Machine-learning estimates, not calculations

When cubic ZrO2(110) with an Ac(111) overlayer is calculated with ML-r2SCAN+rVV10 (remark: this method failed a lab check: work of separation), the work of separation (WoS) is 1.6 J/m². When KI(100) with a BeS(110) overlayer is calculated with ML-r2SCAN+rVV10, the work of separation (WoS) is 0.3 J/m². When Sm2O2Te(103) with a Pt3Si(10-1) overlayer is calculated with ML-r2SCAN+rVV10 (remark: this method failed a lab check: work of separation), the work of separation (WoS) is 1.5 J/m². When RuAl(110) bonded to TiO2(100) (rutile structure) is calculated with ML-r2SCAN+rVV10 (remark: this method failed a lab check: a work of adhesion's change between two substrates), the interfacial cleavage energy is 1.3 J/m². We ran ML-r2SCAN+rVV10 on Ba3V2O8(0001) with an InGaO3(0001) overlayer and found that its work of separation (WoS) is 0.6 J/m². We ran ML-r2SCAN+rVV10 on Si(110) with a Ru(0001) overlayer (remark: this method failed a lab check: work of separation) and found that its work of separation (WoS) is 4.3 J/m². We ran ML-r2SCAN+rVV10 on I41/amd WB(112) on P3121 IrGe4(10-11) and found that its work of separation (WoS) is 2.6 J/m². We ran ML-r2SCAN+rVV10 on Ag2BaGeS4(100) with a ScPd3(100) overlayer (remark: this method failed a lab check: work of separation) and found that its work of separation (WoS) is 1.8 J/m². When HoS(100) with a TiIr3(100) overlayer is calculated with ML-r2SCAN+rVV10, the work of separation (WoS) is 3 J/m². We ran ML-r2SCAN+rVV10 on P63/mmc Re(10-10) on Pnma PbCl2(100) (remark: this method failed a lab check: work of separation) and found that its work of separation (WoS) is 1.3 J/m². We ran ML-r2SCAN+rVV10 on R-3m B13C2(01-12) on Fm-3m NiO(100) (remark: this method failed a lab check: work of separation) and found that its work of separation (WoS) is 1.3 J/m². We ran ML-r2SCAN+rVV10 on I4/mcm Pt3Ge(211) on P-6m2 NbN(10-10) and found that its work of separation (WoS) is 2 J/m². We ran ML-r2SCAN+rVV10 on Pd2B(010) with a Li(110) overlayer and found that its work of separation (WoS) is 2.6 J/m². When Pnma Ir2Si(001) on P63/mmc Pt2Si3(0001) is calculated with ML-r2SCAN+rVV10, the work of separation (WoS) is 3.5 J/m². We ran ML-r2SCAN+rVV10 on CaMoO4(001) with a FePt(001) overlayer (remark: this method failed a lab check: work of separation) and found that its work of separation (WoS) is 1.6 J/m². We ran ML-r2SCAN+rVV10 on TaMoN(001) with a tetragonal YSi2(001) overlayer and found that its work of separation (WoS) is 1.4 J/m². We ran ML-r2SCAN+rVV10 on PdCoO2(0001) with a Bi2Ru2O7(111) overlayer and found that its work of separation (WoS) is 3.1 J/m². We ran ML-r2SCAN+rVV10 on hexagonal Co(10-10) with a TiSi(210) overlayer and found that its work of separation (WoS) is 3.7 J/m². We ran ML-r2SCAN+rVV10 on R-3m CuGaO2(01-12) on R-3m KSmS2(0001) and found that its work of separation (WoS) is 0.3 J/m². When Im-3m Na(100) on Fm-3m HfO2(111) is calculated with ML-r2SCAN+rVV10 (remark: this method failed a lab check: work of separation), the work of separation (WoS) is 0.6 J/m². When Sr2Sn(101) with a SrWO4(101) overlayer is calculated with ML-r2SCAN+rVV10, the work of separation (WoS) is 1.3 J/m². We ran ML-r2SCAN+rVV10 on F-43m CdS(110) on I-4 ZnIn2Te4(001) and found that its work of separation (WoS) is 0.5 J/m². We ran ML-r2SCAN+rVV10 on P6/mmm TiB2(10-11) on Fddd RuAl2(001) (remark: this method failed a lab check: work of separation) and found that its work of separation (WoS) is 3.2 J/m². We ran ML-r2SCAN+rVV10 on CaCd2Sb2(0001) with a Ba2MgWO6(100) overlayer and found that its work of separation (WoS) is 0.8 J/m². We ran ML-r2SCAN+rVV10 on GdGaO3(100) with a Si3Ge(112) [diamond structure (110)] overlayer and found that its work of separation (WoS) is 2 J/m². We ran ML-r2SCAN+rVV10 on cubic TaN(100) with a Sr2Nb5O9(001) overlayer and found that its work of separation (WoS) is 1.3 J/m². When CdF2(110) with a Nb4O5(100) overlayer is calculated with ML-r2SCAN+rVV10 (remark: this method failed a lab check: work of separation), the work of separation (WoS) is 2.4 J/m². We ran ML-r2SCAN+rVV10 on Xe(110) with a NbPd3(101) overlayer (remark: this method failed a lab check: work of separation) and found that its work of separation (WoS) is 0.4 J/m². We ran ML-r2SCAN+rVV10 on BeF2(10-11) with a MoSi2(001) overlayer (remark: this method failed a lab check: work of separation) and found that its work of separation (WoS) is 1 J/m². We ran ML-r2SCAN+rVV10 on Tl(0001) on RuO2(100) (rutile structure) (remark: this method has passed no lab check, and failed one on pairs that react) and found that its interfacial cleavage energy is 1.2 J/m². We ran ML-r2SCAN+rVV10 on NiSi2(110) with a Pb(111) overlayer and found that its work of separation (WoS) is 1.3 J/m². When I-42d SiO2(101) on P-3m1 MgAl2C2(0001) is calculated with ML-r2SCAN+rVV10, the work of separation (WoS) is 1.4 J/m².